Surrogate-model predictions

The In_Mg-P_Mg pair in rock-salt MgO was studied in surrogate HSE06 (remark: shallow levels aren't counted), where its energy of the +4/+2 transition below the conduction band bottom equals 4.05 eV.
Within surrogate HSE06, the Cu interstitial directly beside As at a site normally held by Si in low quartz (SiO2) (remark: shallow levels aren't counted) is found to have an energy of the +3/+2 transition below the conduction band bottom of 7.39 eV.
Substitutional C on the O site next to the vanadium interstitial in m-HfO₂ was studied in surrogate HSE (remark: shallow levels aren't counted), where its trap depth Ec − Et (+6/+5) equals 3.75 eV.
The first-neighbour pair formed by one Cr atom in an interstitial position and Mg substituting for Al in α-Al2O3 was studied in surrogate HSE06 (remark: shallow levels aren't counted), where its distance of the 0/-1 level below the conduction band equals 2.29 eV.
The nearest-neighbour pair of an extra C atom between lattice sites and a single Hf atom replacing C in diamond was studied in ML-predicted HSE06 (remark: shallow levels aren't counted), where its +2/+1 transition level relative to the CBM (downward) equals 4.16 eV.
Within ML-predicted HSE06, a complex of Hf on the Ge site and Sr in place of one Ge atom in germanium (remark: shallow levels aren't counted) is found to have an energy of the -1/-2 transition below the conduction band bottom of 0.07 eV.
Within estimated HSE06, the C_O-Na_Hf pair in Hf0.5Zr0.5O2 in hafnia's polar orthorhombic form, with Hf and Zr in alternate (001) planes (remark: shallow levels aren't counted) is found to have a ε(+3/+1) measured down from the conduction band edge of 2.75 eV.
A nearest-neighbor pair of a Sc_C substitution and nitrogen on the carbon site in 4H-SiC was studied in surrogate HSE06 (remark: shallow levels aren't counted), where its CBM-referenced depth of ε(+2/+1) equals 2.37 eV.
The Ca_Ga-I_O pair in β-Ga2O3 (C2/m) was studied in ML-estimated HSE06 (remark: shallow levels aren't counted), where its +2/+1 thermodynamic level below the CBM equals 3.15 eV.
Within ML-predicted HSE06, a single Cl interstitial as a nearest neighbour of the Al-on-Y substitution in cubic Y2O3 (Ia-3) (remark: shallow levels aren't counted) is found to have a +2/+1 transition level relative to the CBM (downward) of 4.82 eV.
Within ML-HSE06, the Ga-on-Al substitution next to an extra Ni atom between lattice sites in 2H-AlN (remark: shallow levels aren't counted) is found to have a +2/+1 transition level relative to the CBM (downward) of 4.4 eV.
Within estimated HSE06, a vacancy of Sc next to interstitial Cu in cubic Sc2O3 (Ia-3) (remark: shallow levels aren't counted) is found to have a +2/0 transition level relative to the CBM (downward) of 4.7 eV.